Estimated by a model fitted to DFT

ML-predicted r²SCAN+rVV10 run on VB(010) on HfN(100) finished: work of separation = 2.97 J/m²
ML-predicted r²SCAN+rVV10 run on Ta₂Si(101) on ScGe(010) finished: work of separation = 2.93 J/m²
ML-predicted r²SCAN+rVV10 run on HfSi₂(021) on Bi₂GeO₅(110) (remark: this method failed a lab check: work of separation) finished: work of separation = 1.16 J/m²
ML-predicted r²SCAN+rVV10 run on Imma Zn2SnO4(010) [spinel (110)] on Fm-3m Xe(110) finished: work of separation = 0.26 J/m²
ML-predicted r²SCAN+rVV10 run on PrHg(110) on SiS₂(010) (remark: this method failed a lab check: work of separation) finished: work of separation = 0.86 J/m²
ML-predicted r²SCAN+rVV10 run on hexagonal NbN(101̄1) on SnSb₂Te₄(0001) (remark: this method failed a lab check: work of separation) finished: work of separation = 1.79 J/m²
ML-predicted r²SCAN+rVV10 run on Hf₃Al₃C₅(0001) on Bi₂O₂Te(112) (remark: this method failed a lab check: work of separation) finished: work of separation = 1.94 J/m²
ML-predicted r²SCAN+rVV10 run on K₂Se(110) on NaO(101̄0) finished: work of separation = 0.76 J/m²
ML-predicted r²SCAN+rVV10 run on La₂TiO₅(100) on V₂MoO₈(010) finished: work of separation = 2.16 J/m²
ML-predicted r²SCAN+rVV10 run on M′-fergusonite-structured YTaO₄(1̄11) covered by Ga(010) (remark: this method failed a lab check: a work of adhesion's change between two substrates) finished: work of separation = 0.62 J/m²
ML-predicted r²SCAN+rVV10 run on GeO₂(110) (rutile type) covered by Au(111) (remark: this method failed a lab check: a work of adhesion's change between two substrates) finished: work of separation = 0.64 J/m²
ML-predicted r²SCAN+rVV10 run on LiBr(100) on Gd₃NbO₇(010) finished: work of separation = 0.67 J/m²
ML-predicted r²SCAN+rVV10 run on ThIr₅(101̄0) on Ca(111) finished: work of separation = 3.33 J/m²
ML-predicted r²SCAN+rVV10 run on Al(110) on ScAl₃N₄(010) [wurtzite (11-20)] (remark: this method failed a lab check: work of separation) finished: work of separation = 1.66 J/m²
ML-predicted r²SCAN+rVV10 run on I4/mmm Pa(110) on Pm-3n W(111) finished: work of separation = 4.88 J/m²
ML-predicted r²SCAN+rVV10 run on IrO₂(110) on Ca(100) finished: work of separation = 4.01 J/m²
ML-predicted r²SCAN+rVV10 run on ScGe(111) on Zr(0001) finished: work of separation = 2.81 J/m²
ML-predicted r²SCAN+rVV10 run on Fd-3m HfMo2(110) on Pm-3m NdCd(110) finished: work of separation = 3.18 J/m²
ML-predicted r²SCAN+rVV10 run on P4/mmm CoPt(100) on P42/mnm SnO2(110) (remark: this method failed a lab check: work of separation) finished: work of separation = 1.59 J/m²
ML-predicted r²SCAN+rVV10 run on SrMg(100) on LaCuOSe(102) (remark: this method failed a lab check: work of separation) finished: work of separation = 1.17 J/m²
ML-predicted r²SCAN+rVV10 run on YPt₃(100) on Ba₂Nb₅O₉(001) finished: work of separation = 2.58 J/m²
ML-predicted r²SCAN+rVV10 run on ZrGe(001) on Tl₂O(0001) (remark: this method failed a lab check: work of separation) finished: work of separation = 0.82 J/m²
ML-predicted r²SCAN+rVV10 run on P6/mmm VB2(10-11) on Im-3m Li(110) finished: work of separation = 2.27 J/m²
ML-predicted r²SCAN+rVV10 run on FeSi-structured RhSi(110) covered by Pt₃Sn(111) (remark: this method has passed no lab check, and failed one on pairs that react) finished: work of separation = 2.92 J/m²
ML-predicted r²SCAN+rVV10 run on CuAu(001) on SrAg₅(0001) finished: work of separation = 2.61 J/m²
ML-predicted r²SCAN+rVV10 run on Sr₂SnS₄(010) on Ca₂Ta₂O₇(110) finished: work of separation = 0.91 J/m²
ML-predicted r²SCAN+rVV10 run on ζ-Fe2N-structured V₂C(111) covered by Sn(100) (remark: this method has passed no lab check, and failed one on pairs that react) finished: work of separation = 2.48 J/m²
ML-predicted r²SCAN+rVV10 run on MgB₂(0001) on BaH₂(100) (remark: this method failed a lab check: work of separation) finished: work of separation = 2.06 J/m²
ML-predicted r²SCAN+rVV10 run on SrPd₂(110) on Zr₅Te₄(110) finished: work of separation = 1.81 J/m²
ML-predicted r²SCAN+rVV10 run on Hf₃Te₂(001) on Ca(100) finished: work of separation = 1 J/m²
ML-predicted r²SCAN+rVV10 run on NbAs(001) on CdSiAs₂(110) (remark: this method failed a lab check: work of separation) finished: work of separation = 3.01 J/m²
ML-predicted r²SCAN+rVV10 run on C49-structured ZrSi₂(001) covered by Re(0001) (remark: this method has passed no lab check, and failed one on pairs that react) finished: work of separation = 4.11 J/m²